NaSr2YF8 in I-4m2; ML-r²SCAN; in-plane (ab) electron effective mass: 0.6 mₑ
Na3SbSe3 in P213; ML-r2SCAN+rVV10; mean atomic volume: 26 A^3/atom
K2CdAu4Se4 in Ibam; ML-r2SCAN shifted to the HSE06 gap; ideal PCE at 0.5 μm absorber thickness (direct transitions only): 6 %
cubic CaF2(111) grown on orthorhombic Mg2SiO4(100); ML-r2SCAN+rVV10 with HSE06 band edges; CBM of the film relative to the substrate: 0.2 eV
a-Ge0.23As0.27Te0.07Se0.43; ML-r2SCAN+rVV10 (remark: a learned potential made the glass); mean coordination: 3
WCoCu in I4mm; ML-r²SCAN; logarithmic derivative of the magnetic moment with respect to volume: 2.4
Cd4Al6Te13 in I-43m; ML-r2SCAN+rVV10 shifted to the HSE06 gap; direct absorption onset at α = 10 μm⁻¹: 3.0 eV
Ti6AlBi in R-3c; ML-r²SCAN; σ_abs/V for a small spherical nanoparticle in water at λ = 400–700 nm: 14 μm²/μm³